Values estimated by a neural network for materials that may not exist

[ML-r2SCAN+rVV10] amorphous Hf64Cu25Si11 oxide (remark: a learned potential made the glass): Young's modulus (Y) = 125 GPa
[ML-r²SCAN] LiCrS2 (P-3m1): average lattice thermal conductivity κ_L at 300 K without isotope scattering (Boltzmann transport equation, r2SCAN) = 9.8 W/mK
[ML-HSE06] Li4Fe3GaO8 (P-4m2): electronic contribution to the dielectric constant = 4.34
[ML-r2SCAN+U] K2Cu2(SO4)3 (P213): effective hole mass = 28.2 m0
[ML-r2SCAN+rVV10] Rh(001) on Ta2O5(110) (remark: this method failed a lab check): reversible work per unit area to separate the interface into two free surfaces = 1.50 J/m^2
[ML-r2SCAN with HSE06 band edges] Pt7Cu in contact with Si(001), with Be segregated at the interface (remark: this method failed a lab check): electron injection barrier = 0.69 eV
[ML-r²SCAN] TiPtAl5(102) surface (P4/mmm): surface energy γ = 1.35 J/m^2
[ML-r2SCAN+rVV10] K5BrCl4 (R-3m), (01-18) surface: surface energy γ = 0.25 J/m^2
[ML-r²SCAN] YCsF4 (I41/amd): estimated band gap = 7.53 eV
[ML-r²SCAN] U3TiTlGa3Pt8(001) surface (I-42m): surface energy γ = 1.10 J/m^2
[ML-r2SCAN with HSE06 band edges] Y5Ge3 in contact with BeTe(110) (remark: this method failed a lab check): electron injection barrier = 1.14 eV
[ML-r²SCAN] crystalline Ti3MoC4 deposited on amorphous ZrO2 (remark: a learned potential made the glass; this method failed a lab check): effective work function = 4.20 eV
[ML-r2SCAN+rVV10] S11H16O8 (P21): electron band mass = 7.4 m0
[ML-revTPSS] Ti2Ni3Cu3 (R32): heat of formation = -0.26 eV per atom
[ML-r2SCAN with HSE06 band edges] Li6La2Hf3Nb2Te3O26 (R3), Te vacancy (remark: further charges may be stable): transition level ε(+/0) measured from the VBM = 1.90 eV
[ML-r2SCAN+rVV10] amorphous Zr0.56Ta0.39Hf0.05Ox (remark: a learned potential made the glass): density (d) = 6.76 g cm⁻³